Machine-learning estimates for known or invented materials (not simulated directly):

ML-RPBE run on InBF4 (indium(I) tetrafluoroborate) (Pnma), (210) surface plane finished: adsorption energy of C by RPBE = 4.80 eV
ML-r2SCAN meta-GGA run on In2SbSe (P4/mmm), (111) surface finished: adsorption energy of F by r2SCAN = -0.37 eV
an ML model of the study of adsorption in HSE06 (starting from r2SCAN's structures) run on Ga8Si(110) surface (Imma) finished: adsorption energy of N by HSE06 = 0.36 eV
ML-r2SCAN meta-GGA run on LiSr(100) surface (P4/nmm) finished: adsorption energy of CH3 by r2SCAN = 0.04 eV
ML-RPBE run on Ir4PrB4(100) surface (Amm2) finished: adsorption energy of H by RPBE = -0.46 eV
an ML model of the study of adsorption in HSE06+D4 (starting from r2SCAN's structures) run on MoW2N5(10-10) surface (P31m) finished: adsorption energy of H2O by HSE06+D4 = -1.48 eV
an ML model of the study of adsorption in HSE06+D4 (starting from r2SCAN's structures) run on W2Tl7Np2O20(110) surface (P4_2/mnm) finished: adsorption energy of N by HSE06+D4 = 2.03 eV
ML-r2SCAN meta-GGA run on Zr7HfN8(100) surface (Fm-3m) finished: adsorption energy of F by r2SCAN = -2.64 eV
ML-r2SCAN meta-GGA run on TiGe(210) surface (Pnma) finished: adsorption energy of H by r2SCAN = -0.08 eV
ML-RPBE run on Zn2HfLa(001) surface (P4/mmm) finished: adsorption energy of OH by RPBE = -1.84 eV
ML-RPBE run on Rh5Si3(30-34) surface (P6_3/mcm) finished: adsorption energy of O by RPBE = 0.14 eV
ML-r2SCAN meta-GGA run on CuSr2SiI(10-11) surface (P6_3/mmc) finished: adsorption energy of OOH by r2SCAN = 1.78 eV
an ML model of the study of adsorption in HSE06+D4 (starting from r2SCAN's structures) run on CuNi2Ti(112) surface (I4/mmm) finished: adsorption energy of Cl by HSE06+D4 = -2.10 eV
ML-r2SCAN meta-GGA run on κ-Mo4Zr9B(20-21) surface finished: adsorption energy of OOH by r2SCAN = 1.11 eV
ML-r2SCAN meta-GGA run on TiZrYAgTe6(110) surface (P1) finished: adsorption energy of O by r2SCAN = -0.24 eV
an ML model of the study of adsorption in HSE06 (starting from r2SCAN's structures) run on Bi2Ca3Ra2As3(10-10) surface (P-6m2) finished: adsorption energy of Cl by HSE06 = -1.87 eV
ML-RPBE run on Fr4GeO4(20-1) surface (C2/m) finished: adsorption energy of H by RPBE = 0.02 eV
an ML model of the study of adsorption in HSE06+D4 (starting from r2SCAN+rVV10's structures) run on KSr2Ir (R-3m), (10-11) surface finished: adsorption energy of CO by HSE06+D4 = -1.91 eV
ML-RPBE run on FeVB2(111) surface (Amm2) finished: adsorption energy of O by RPBE = -0.84 eV
an ML model of the study of adsorption in HSE06+D4 (starting from r2SCAN's structures) run on Hf6BiSc(112) surface (P4/mmm) finished: adsorption energy of H by HSE06+D4 = -1.38 eV
an ML model of the study of adsorption in HSE06 (starting from r2SCAN's structures) run on CaPd3B (Pm-3m), (310) surface finished: adsorption energy of S by HSE06 = -2.09 eV
ML-RPBE run on Hf2CuO6(10-12) surface (P321) finished: adsorption energy of CO by RPBE = -0.84 eV
ML-RPBE run on Mo7Zn3O24(20-1) surface (P2_1) finished: adsorption energy of S by RPBE = 1.18 eV
ML-RPBE run on LaY14S19 (P-1), (001) surface finished: adsorption energy of H by RPBE = -0.01 eV
ML-BEEF-vdW, on RPBE's structures run on AuPd8Se2(001) surface (Cm) finished: adsorption energy of H by BEEF-vdW = -0.31 eV
an ML model of the study of adsorption in HSE06 (starting from r2SCAN's structures) run on PtNbSi(100) surface (Pnma) finished: adsorption energy of H by HSE06 = -0.65 eV
an ML model of the study of adsorption in HSE06+D4 (starting from r2SCAN's structures) run on Zr3N (Im-3), (532) surface finished: adsorption energy of CO by HSE06+D4 = -3.88 eV
an ML model of the study of adsorption in HSE06 (starting from r2SCAN's structures) run on Sc8C3N4(001) surface (C2/m) finished: adsorption energy of O by HSE06 = -1.77 eV
ML-RPBE run on CoUSi(113) surface (Pnma) finished: adsorption energy of CO by RPBE = -1.72 eV
ML-RPBE run on Tl2Ti3B4(10-12) surface (P-3m1) finished: adsorption energy of O by RPBE = -1.82 eV
ML-RPBE run on HfCo3U2(10-10) surface (P6_3/mmc) finished: adsorption energy of O by RPBE = -2.37 eV
ML-r2SCAN meta-GGA run on MnB4 (manganese tetraboride) (Pnnm), (010) surface plane finished: adsorption energy of H by r2SCAN = -0.94 eV